According to ML-r2SCAN meta-GGA, amorphous Te0.77Pb0.15Ta0.08O1.89 (remark: a learned potential made the glass) has a static relative permittivity εr of 23.9.
According to ML-r2SCAN meta-GGA, amorphous Au42La32Bi26 oxide (remark: a learned potential made the glass) has a static relative permittivity εr of 19.5.
According to ML-r2SCAN meta-GGA, amorphous Ge7Se44Si30Te19 (remark: a learned potential made the glass) has a static relative permittivity εr of 7.8.
At the ML-r2SCAN meta-GGA level, amorphous Al0.71Si0.29OxNy (N/(N+O) = 0.23) (remark: a learned potential made the glass) shows a static relative permittivity εr of 8.1.